Estimated by a model fitted to DFT

wurtzite ZnO (space group No. 186), K interstitial defect paired with N on the O site
functional: estimated HSE
binding energy (positive if they attract) (N_O(+3) + K_i(+1) → N_O–K_i(+4)): -1.07 eV

zinc-blende GaAs, O on the As site paired with Hf on the Ga site
functional: ML-predicted HSE
binding energy (positive if they attract) (Hf_Ga(+1) + O_As(-1) → Hf_Ga–O_As(0)): 1.18 eV

monoclinic ordered Hf0.5Zr0.5O2 (space group No. 7), Si on the Hf site paired with S on the O site, chemically ordered alloy
functional: surrogate HSE
binding energy (positive if they attract) (Fermi level at the conduction band's bottom): 0.38 eV

β-Ga2O3, Mn on the Ga site paired with Hf on the Ga site
functional: estimated HSE
binding energy (positive if they attract) (between neutral defects): 1.97 eV

beta-Si3N4 (space group P63/m), K on Si's site next to O on N's site
functional: ML-estimated HSE
binding energy (positive if they attract) (K_Si(-1) + O_N(+1) → K_Si–O_N(0)): 2.73 eV

zinc-blende Si0.5Ge0.5, Zn on the Si site paired with Ni on the Si site, chemically ordered alloy
functional: ML-HSE
binding energy (positive if they attract) (Ni_Si(-1) + Zn_Si(-2) → Ni_Si–Zn_Si(-3)): -0.38 eV

alpha-Al2O3, P on the Al site paired with Fe on the Al site
functional: ML-predicted HSE
binding energy (positive if they attract) (Fermi level at mid-gap): 1.15 eV

4H-SiC, C interstitial paired with Ge on the C site
functional: estimated HSE
binding energy (positive if they attract) (Ge_C(+1) + C_i(+2) → Ge_C–C_i(+3)): 0.92 eV

2H-WSe2, Zn on the W site paired with In on the W site
functional: ML-HSE
binding energy (positive if they attract) (In_W(-2) + Zn_W(-1) → In_W–Zn_W(-3)): -0.35 eV

α-quartz SiO2 (space group P3221), As on O's site next to B on Si's site
functional: ML-HSE
binding energy (positive if they attract) (Fermi level at mid-gap): 1.81 eV

ferroelectric orthorhombic HfO2, Sr on the Hf site paired with Al on the Hf site
functional: ML-HSE
binding energy (positive if they attract) (Al_Hf(-1) + Sr_Hf(-2) → Al_Hf–Sr_Hf(-3)): 0.11 eV

rutile SnO2 (space group P42/mnm), Hf on Sn's site next to Ta on Sn's site
functional: ML-HSE
binding energy (positive if they attract) (between neutral defects): 0.16 eV